Approximate values from a learned model (not calculations):

[ML-r²SCAN] Ca4Co4As2PdPt2 [C2/c, #15]: bulk modulus = 92 GPa
[ML-r²SCAN+rVV10 with HSE06 band edges] TiSi2 (010) [Cmcm] contact to orthorhombic SiS2 (010) (remark: this method failed a lab check): n-type barrier height = 1.30 eV
[ML-r²SCAN] melt-quenched amorphous Ta0.47Si0.44Sc0.09OxNy (N/(N+O) = 0.12) (remark: a learned potential made the glass): predicted band gap including tail states = 3.10 eV
[ML-r²SCAN+rVV10] Ti(0001) on B-ended AlB2(10−14) (aluminium diboride structure) (remark: this method failed a lab check): work of interfacial separation per unit area = 4.68 J/m²
[ML-HSE06 + SOC] SiGe (Ge content 78.125%)–SiGe (Ge content 87.5%) heterointerface, strained to Si0.25Ge0.75 (001) (remark: this method failed a lab check): CBO (Si0.125Ge0.875 relative to Si0.21875Ge0.78125) = 0.03 eV
[ML-r²SCAN] Pt2GaGe [Pmma, #51]: predicted bandgap energy = 0.00 eV
[ML-r²SCAN+rVV10] melt-quenched amorphous Bi2O3-Ta2O5-ZrO2-Ga2O3 (32.5 mol% Ta2O5, 29.1 mol% ZrO2 and 5.1 mol% Ga2O3, balance Bi2O3) (remark: a learned potential made the glass): formation energy per atom (E_form) = -2.55 eV/atom
[ML-HSE06] ErHICl [R3, #146] (remark: 4f levels left out): predicted bandgap energy = 4.46 eV
[ML-r²SCAN with hybrid band edges] GaN/amorphous Ge0.8Hf0.2O2 interface (remark: a learned potential made the glass; this method failed a lab check): electron tunneling barrier = 1.23 eV
[ML-r²SCAN] Hf6C5 [C2/m, #12], (131) slab: work function Φ = 3.49 eV
[ML-r²SCAN] Y2AlTeSBr3Cl2 [Pcc2]: formation enthalpy = -1.95 eV/atom
[ML-r²SCAN] Ca2LaSnN [P4mm, #99]: formation enthalpy = -1.09 eV/atom